Task: estimate the ML-DFT (r2SCAN) result for FeN<sub>2</sub>OSb(010) surface (Pna2<sub>1</sub>).
Answer: ionization potential (IP) 5.5 eV